Machine-learned estimates follow: all values approximate what the named method would give, and none is a calculation or measurement. Some random noise has been added.

With the estimated HSE06 functional, the neutral-pair binding energy for a complex of a single Ru interstitial and an interstitial W atom at nearest-neighbour separation in In0.5Ga0.5As, with In and Ga in alternate (001) planes (the real alloy is mostly random) works out to 2.1 eV.
If estimated HSE06 is used for SiGe containing Ag at a site normally held by Si and Ga occupying one Si site as nearest neighbours, the resulting binding energy (energy released when two neutral defects form a neutral pair) is 0.1 eV.
The entry for the Mo interstitial and Be on the B sublattice on neighbouring sites in cubic BN (remark: all defects neutral) records the estimated HSE06 pairwise binding energy as 5.27 eV.
The capture energy (drop in energy on adding one neutral interstitial to the neutral cluster) obtained with estimated HSE06 for the Pt interstitial added to the vacancy-dopant cluster SV in Ge (Fd-3m) is about 3.6 eV.
If you need the interface segregation energy for Au2Ga on Si(001) with N substituting for Si at the interface (remark: an idealized interface), estimated r2SCAN gives about -1.5 eV.
The predicted interface segregation energy (referenced to the dopant inside the semiconductor, negative if the best interface site attracts it) for one Nb atom in an interstitial position at the plane of contact between RhSn2 and Si(111) (remark: an idealized interface), using estimated r2SCAN, is about -1.94 eV.
This section concerns cuprite-type Cu2O(111) coated with Cu(111), with S at 0.56 monolayer coverage at the boundary (remark: this method failed a lab check: a work of adhesion's change between two substrates), whose relaxed work of separation (impurity left on the energetically preferred surface) in estimated r2SCAN+rVV10 is 1.0 J/m².
Method: estimated HSE06; property: total neutral-cluster binding energy; structure: a monovacancy with two Zn and one S substituted in its first shell in Si; value: about 6.53 eV.
Using estimated r2SCAN, we find that the energy of segregation (dopant at the optimal interface site minus dopant in the semiconductor) for In substituting for Ge at the buried interface of CuZn-covered Ge(001) (remark: an idealized interface) is -1.0 eV.
